Estimated by a model fitted to DFT

trigonal AgScSe2 (10-12)/cubic Na2S (111) stack by ML-predicted r2SCAN+rVV10 => work per unit area to separate the interface into two free surfaces 0.5 J/m²
C2/m Nb6C5(021) on Pbcm PbO(100) by ML-predicted r2SCAN+rVV10 (remark: this method failed a lab check: work of separation) => work per unit area to separate the interface into two free surfaces 1 J/m²
P63/mmc Sr(10-10) on Fm-3m SrF2(111) by ML-predicted r2SCAN+rVV10 (remark: this method failed a lab check: work of separation) => work per unit area to separate the interface into two free surfaces 0.5 J/m²
P6422 TaSi2(0001) on R-3m BaTiF6(11-20) by ML-predicted r2SCAN+rVV10 (remark: this method failed a lab check: work of separation) => work per unit area to separate the interface into two free surfaces 0.8 J/m²
cubic Mo3Ga (110)/monoclinic HfO2 (10-1) stack by ML-predicted r2SCAN+rVV10 (remark: this method failed a lab check: work of separation) => work per unit area to separate the interface into two free surfaces 2.4 J/m²
hexagonal Mg (0001)/orthorhombic RuB2 (110) stack by ML-predicted r2SCAN+rVV10 => work per unit area to separate the interface into two free surfaces 2.6 J/m²
Fm-3m NiO(100) on Fm-3m GeTe(100) by ML-predicted r2SCAN+rVV10 => work per unit area to separate the interface into two free surfaces 0.8 J/m²
Pm-3n Mo3Si(110) on F-43m InAs(110) by ML-predicted r2SCAN+rVV10 (remark: this method failed a lab check: work of separation) => work per unit area to separate the interface into two free surfaces 3.1 J/m²
Pm-3m ThRh3(111) on R3m BaTiO3(11-20) by ML-predicted r2SCAN+rVV10 (remark: this method failed a lab check: work of separation) => work per unit area to separate the interface into two free surfaces 1.5 J/m²
cubic TiN (100)/cubic AuZn (100) stack by ML-predicted r2SCAN+rVV10 => work per unit area to separate the interface into two free surfaces 1.4 J/m²
tetragonal Zr3Si (110)/orthorhombic perovskite NdScO3 (100) stack by ML-predicted r2SCAN+rVV10 (remark: this method failed a lab check: work of separation) => work per unit area to separate the interface into two free surfaces 2.3 J/m²
P42/mnm ZnF2(101) on Fm-3m Rb2Se(111) by ML-predicted r2SCAN+rVV10 => work per unit area to separate the interface into two free surfaces 0.4 J/m²
orthorhombic Fe3C (010)/cubic Na2Se (110) stack by ML-predicted r2SCAN+rVV10 (remark: this method failed a lab check: work of separation) => work per unit area to separate the interface into two free surfaces 1.2 J/m²
rhombohedral InF3 (10-14)/polar orthorhombic ZrO2 (110) stack by ML-predicted r2SCAN+rVV10 => work per unit area to separate the interface into two free surfaces 2.6 J/m²
monoclinic ZrS3 (001)/orthorhombic Ca2SiO4 (010) stack by ML-predicted r2SCAN+rVV10 => work per unit area to separate the interface into two free surfaces 0.4 J/m²
F-43m ScAuSn(110) on Fm-3m Mg2Si(110) by ML-predicted r2SCAN+rVV10 => work per unit area to separate the interface into two free surfaces 2.4 J/m²
cubic TiN (100)/orthorhombic BaCl2 (100) stack by ML-predicted r2SCAN+rVV10 (remark: this method failed a lab check: work of separation) => work per unit area to separate the interface into two free surfaces 0.4 J/m²
Li (110) deposited on LaGaO3 (100) (orthorhombic perovskite structure) by ML-predicted r2SCAN+rVV10 (remark: this method failed a lab check: a work of adhesion's change between two substrates) => reversible work per unit area to separate the interface into two free surfaces 1.9 J/m²
rutile-type RuO2 (101)/tetragonal Ag4SiO4 (110) stack by ML-predicted r2SCAN+rVV10 (remark: this method failed a lab check: work of separation) => work per unit area to separate the interface into two free surfaces 1.1 J/m²
Ca (111) deposited on BN (0001) (layered boron nitride structure) by ML-predicted r2SCAN+rVV10 (remark: this method failed its lab check) => reversible work per unit area to separate the interface into two free surfaces 0.2 J/m²
face-centered cubic Al (110)/tetragonal TiAlN2 (001) [rock salt (100)] stack by ML-predicted r2SCAN+rVV10 => work per unit area to separate the interface into two free surfaces 1.4 J/m²
orthorhombic Cu2SnTe3 (010)/orthorhombic Au2O3 (010) stack by ML-predicted r2SCAN+rVV10 (remark: this method failed a lab check: work of separation) => work per unit area to separate the interface into two free surfaces 1.3 J/m²
cubic MnS (100)/orthorhombic inverse perovskite Sr3SiO (010) stack by ML-predicted r2SCAN+rVV10 => work per unit area to separate the interface into two free surfaces 1.1 J/m²
rhombohedral AgScO2 (01-12)/rhombohedral MgAl2Se4 (0001) stack by ML-predicted r2SCAN+rVV10 => work per unit area to separate the interface into two free surfaces 0.4 J/m²
monoclinic Pt3Si (110)/hexagonal Zr (0001) stack by ML-predicted r2SCAN+rVV10 => work per unit area to separate the interface into two free surfaces 5.1 J/m²
cubic YPd3 (111)/tetragonal MoO2 (101) stack by ML-predicted r2SCAN+rVV10 => work per unit area to separate the interface into two free surfaces 2.5 J/m²
cubic SrPd2 (100)/hexagonal Al5C3N (0001) stack by ML-predicted r2SCAN+rVV10 (remark: this method failed a lab check: work of separation) => work per unit area to separate the interface into two free surfaces 1.7 J/m²
hexagonal MoS2 (0001)/cubic MgAl2O4 (111) stack by ML-predicted r2SCAN+rVV10 => work per unit area to separate the interface into two free surfaces 0.8 J/m²
Li(110) on AlF3(01−12) (rhombohedral trifluoride structure) by ML-predicted r2SCAN+rVV10 (remark: this method failed a lab check: a work of adhesion's change between two substrates) => reversible work per unit area to separate the interface into two free surfaces 1.2 J/m²
P21/m PbTi3O7(001) on C2/c YNbO4(22-1) by ML-predicted r2SCAN+rVV10 => work per unit area to separate the interface into two free surfaces 1.2 J/m²
hexagonal Zr (0001)/NaCl-type NaI (110) stack by ML-predicted r2SCAN+rVV10 (remark: this method failed a lab check: work of separation) => work per unit area to separate the interface into two free surfaces 0.8 J/m²
Fm-3m ZrB12(111) on Pm-3m YbHg(111) by ML-predicted r2SCAN+rVV10 => work per unit area to separate the interface into two free surfaces 3 J/m²